Estimates, from a fitted model

For each compound: ML-estimated static dielectric constant; ML-estimated bulk modulus [GPa]; ML-estimated formation enthalpy [eV/atom]; ML-estimated α_L [×10⁻⁶ K⁻¹]
Y<sub>2</sub>B<sub>5</sub>F<sub>21</sub> 3.9, 27, -3.49, 16
SrNiSnSe<sub>2</sub>O<sub>8</sub> 10, 58, -1.64, 14
Eu<sub>2</sub>Sn<sub>2</sub>S<sub>7</sub> 15, 53, -1.26, 11
C3GeO9Rb2 6.3, 46, -1.83, 22
IrI4O12 11, 35, -0.35, 22
Rb6Mo11O36 11, 28, -2.07, 28
NdYbO<sub>3</sub> 23, 150, -3.75, 9
perovskite DyInO<sub>3</sub> 15, 170, -2.90, 9
NaZnVO<sub>4</sub> 8, 61, -2.24, 14
PrTiPO<sub>6</sub> 20, 120, -3.25, 6.9
LuMoO<sub>4</sub>Cl 9, 64, -2.62, 11
GaLiNaNbO<sub>5</sub> 13, 90, -2.52, 14